Machine-learning estimates, not calculations

{"compound": "zinc-blende GaAs", "system": "first-neighbour pair formed by a single Mg atom replacing Ga and Ga substituting for As", "method": "estimated HSE06", "binding energy (positive if they attract) (Ga_As(-1) + Mg_Ga(-1) → Ga_As–Mg_Ga(-2)) [eV]": -0.32}
{"compound": "diamond cubic Si", "space_group": "Fd-3m", "system": "single Cu interstitial as a nearest neighbour of a single S atom replacing Si", "method": "estimated HSE06", "equilibrium binding energy at the valence band's top [eV]": -0.5}
{"compound": "monoclinic HfO2", "system": "first-neighbour pair formed by Mn at an interstitial site and Nb substituting for Hf", "method": "ML-predicted HSE06", "binding energy of the complex formed via Nb_Hf(0) + Mn_i(0) → Nb_Hf–Mn_i(0) [eV]": 0.45}
{"compound": "4H-SiC", "system": "substitutional Sn on the C site next to one Cr atom in an interstitial position", "method": "ML-predicted HSE06", "binding energy (positive if they attract) (between neutral defects) [eV]": 0.47}
{"compound": "cuprite (Cu2O)", "system": "lithium in place of one copper atom next to a Mg_Cu substitution", "method": "ML-HSE06", "energy lowering upon pairing, Li_Cu(0) + Mg_Cu(0) → Li_Cu–Mg_Cu(0) [eV]": 0.15}
{"compound": "wurtzite AlN", "space_group": "P63mc", "system": "In-on-Al substitution adjacent to an interstitial Fe atom", "method": "surrogate HSE06", "binding energy (positive if they attract) (In_Al(0) + Fe_i(+1) → In_Al–Fe_i(+1)) [eV]": 0.05}
{"compound": "monoclinic ZrO2", "system": "1NN complex of substitutional Mg on the Zr site with a single Cu interstitial", "method": "ML-predicted HSE06", "neutral complex dissociation energy [eV]": 6.06}
{"compound": "rhombohedral LaAlO3", "system": "F on O's site next to interstitial Co", "method": "ML-HSE06", "binding energy of the neutral pair [eV]": 0.72}
{"compound": "wurtzite GaN", "system": "La on Ga's site next to interstitial F", "method": "estimated HSE06", "pair binding energy for a Fermi level at the conduction band's bottom [eV]": 0.73}
{"compound": "α-quartz SiO2", "system": "Be atom at an interstitial site beside Nb at a Si site", "method": "estimated HSE06", "binding energy of the complex formed via Nb_Si(-1) + Be_i(0) → Nb_Si–Be_i(-1) [eV]": 1}
{"compound": "BN", "space_group": "F-43m", "system": "F on the N site paired with a vacant B site", "method": "ML-estimated HSE06", "pair binding energy at total charge -1 [eV]": 5.38}
{"compound": "bixbyite In2O3", "system": "Cl_O-Ta_In complex", "method": "surrogate HSE06", "binding energy (positive if they attract) (between neutral defects) [eV]": -0.98}